Surrogate-model predictions

ML-estimated r2SCAN+rVV10 predicts that Ba3SiO5 (112) covered by β-Co (100) (remark: this method failed a lab check: work of separation) has a work of separation of 0.3 J/m². ML-estimated r2SCAN+rVV10 predicts that SnS2 (0001) covered by Ag2F (01-11) (remark: this method failed a lab check: work of separation) has a work of separation of 0.8 J/m². ML-estimated r2SCAN+rVV10 gives ScF3 (100) covered by DyCl3 (001) a work of separation of 0.5 J/m². ML-estimated r2SCAN+rVV10 gives Ag2BaSnS4 (001) covered by Sc2Te3 (001) a work of separation of 0.5 J/m². ML-estimated r2SCAN+rVV10 gives Na (110) covered by Cu3Au (110) a work of separation of 1.6 J/m². ML-estimated r2SCAN+rVV10 gives Pm-3m MgPd(110) on I4/mmm Ca4P2O(001) (remark: this method failed a lab check: work of separation) a work of separation of 1.3 J/m². ML-estimated r2SCAN+rVV10 gives ZrSi (001) covered by LuRh2 (110) a work of separation of 4.3 J/m². ML-estimated r2SCAN+rVV10 predicts that VTc (100) covered by HfIr3 (100) has a work of separation of 6.5 J/m².